Formula & Symmetry & Functional & Spectral reflectance R(λ) at 550 nm [%] \\
\hline
Al$_3$Pt$_5$P$_2$ & P4/mbm & ML-r2SCAN meta-GGA & 51.4 \\
Zr2CN & P4/mmm & ML-r2SCAN meta-GGA & 22.5 \\
Mg$_4$In$_3$ & Immm & ML-r2SCAN meta-GGA & 85.0 \\
SrPd4Ti4 & I4/m & ML-r2SCAN meta-GGA & 50.9 \\
LiMgAl$_3$In$_3$ & P-3m1 & ML-r2SCAN meta-GGA & 86.0 \\
Ti8PdCu3 & P4/mmm & ML-r2SCAN meta-GGA & 61.6 \\
Mn$_{12}$Bi$_9$Te$_6$Se$_7$ & P2/m & ML-r2SCAN+rVV10 & 44.9 \\
Y2Pt4SnAl3 & P-4m2 & ML-r2SCAN meta-GGA & 53.7 \\
Te$_4$NiAs & I422 & ML-r2SCAN meta-GGA & 64.4 \\
PdPt$_4$Sb$_2$ & P4/mmm & ML-r2SCAN meta-GGA & 58.4 \\
Ca$_2$Pd$_3$ZnAl$_4$ & P-4m2 & ML-r2SCAN meta-GGA & 75.1 \\
ThGaCuPt7Br & C2 & ML-r2SCAN meta-GGA & 54.1 \\
Ti$_4$GeB$_4$N & P6$_3$/mmc & ML-r2SCAN meta-GGA & 52.6 \\
Li$_4$Ti$_4$Zn$_2$Ga$_7$Pt$_2$ & P-4 & ML-r2SCAN meta-GGA & 52.7 \\
BeMo$_2$CN$_2$ & P6mm & ML-r2SCAN meta-GGA & 43.8 \\
Pd$_4$Ge$_3$ & I4/mmm & ML-r2SCAN meta-GGA & 59.4 \\
LaPtIrGe$_2$ & I-4m2 & ML-r2SCAN meta-GGA & 42.9 \\
Ni$_2$Zn$_2$Ti & Imma & ML-r2SCAN meta-GGA & 53.7 \\
P$_2$IrZn & P4/mmm & ML-r2SCAN meta-GGA & 43.6 \\
ZrTi$_2$ZnN & P4/mmm & ML-r2SCAN meta-GGA & 53.2 \\
LaAuAg$_3$ & I4mm & ML-r2SCAN meta-GGA & 58.3 \\
CuPt$_2$ & I4/mmm & ML-r2SCAN meta-GGA & 68.9 \\
HfLu$_4$Nb$_3$N$_8$ & R-3m & ML-r2SCAN meta-GGA & 63.2 \\
Mg$_6$Al$_3$ZnNi$_4$Ag$_2$ & R3m & ML-r2SCAN meta-GGA & 55.3 \\
Sc$_2$In$_4$Ni$_5$Ge$_3$Au & I-4m2 & ML-r2SCAN meta-GGA & 52.0 \\
RhPtGa & Pnma & ML-r2SCAN meta-GGA & 60.0 \\
CaAu2Zn2Ga & R3 & ML-r2SCAN meta-GGA & 67.7 \\
Y2ZnSn3 & Fmmm & ML-r2SCAN meta-GGA & 56.8 \\
YIr2Si2 & I4/mmm & ML-r2SCAN meta-GGA & 47.0 \\
Li3Pd2H4 & I4/mmm & ML-r2SCAN meta-GGA & 39.2 \\
InSn$_4$ & P4/nbm & ML-r2SCAN meta-GGA & 83.2 \\
Y2CuSi & Amm2 & ML-r2SCAN+rVV10 & 48.1 \\